# A fitted model's guesses for real and hypothetical materials (not first-principles results)

At the ML-RPBE level, the (110) surface of SnV2O4 in Cmmm shows an adsorption energy of N by RPBE of 0.34 eV.
According to an ML model of the study of adsorption in HSE06 (starting from r2SCAN's structures), a (10-11) slab of Chevrel phase ErMo6S8 has an adsorption energy of F by HSE06 of -0.98 eV.
At the ML model of the study of adsorption in HSE06+D4 (starting from r2SCAN's structures) level, a (112) slab of LaO4Ta in I41/amd, no. 141 shows an adsorption energy of H by HSE06+D4 of 1.31 eV.
According to an ML model of the study of adsorption in HSE06+D4 (starting from r2SCAN+rVV10's structures), a (11-20) slab of CMo2Nb3Si3 in P63/mcm, no. 193 has an adsorption energy of O by HSE06+D4 of -1.51 eV.